| crystal | symmetry | case | functional | result |
|---|---|---|---|---|
| Cu3Mo2O9 | C2 | at 300 K | ML-r2SCAN+U | monoisotopic lattice thermal conductivity 1.00 W/(m·K) |
| Na3Ag5F8 | R-3m, no. 166 | temperature: 300 K | ML-r2SCAN | monoisotopic lattice thermal conductivity 1.31 W/(m·K) |
| Cs10Ge4Te3 | P-42m, no. 111 | temperature: 300 | ML-r2SCAN+rVV10 | r2SCAN-BTE orientationally averaged lattice thermal conductivity at room temperature in the isotopically pure limit 0.240 W/(m·K) |
| PdO2 | C2/m | at 300 K | ML-r2SCAN+rVV10 | monoisotopic lattice thermal conductivity 101 W/(m·K) |
| Sr2GeS4 | Ama2, no. 40 | temperature: 300 | ML-r2SCAN+rVV10 | r2SCAN-BTE orientationally averaged lattice thermal conductivity at room temperature in the isotopically pure limit 0.68 W/(m·K) |
| C2H5N5 | R3, no. 146 | - | ML-r2SCAN | r2SCAN-BTE orientationally averaged lattice thermal conductivity at room temperature in the isotopically pure limit 1.84 W/(m·K) |
| Pr3WO6(GaO3) | P6_3, no. 173 | temperature: 300 K | ML-r2SCAN | monoisotopic lattice thermal conductivity 2.53 W/(m·K) |
| InV2O6 | P-1 | at 300 K | ML-r2SCAN+U | monoisotopic lattice thermal conductivity 4.8 W/(m·K) |
| copper(III) oxide (Cu2O3) | Fdd2, no. 43 | - | ML-r2SCAN | r2SCAN-BTE orientationally averaged lattice thermal conductivity at room temperature in the isotopically pure limit 29.4 W/(m·K) |
| Cu3In3Ga2P2S6 | P-42c | - | ML-r2SCAN+rVV10 | r2SCAN-BTE orientationally averaged lattice thermal conductivity at room temperature in the isotopically pure limit 6.8 W/(m·K) |
| Rb4Cd9Te6W2Se11 | P1, no. 1 | temperature: 300 | ML-r2SCAN | r2SCAN-BTE orientationally averaged lattice thermal conductivity at room temperature in the isotopically pure limit 0.267 W/(m·K) |
| Sr2Al2Ga2Se7S | P4/nbm, no. 125 | temperature: 300 K | ML-r2SCAN+rVV10 | monoisotopic lattice thermal conductivity 2.16 W/(m·K) |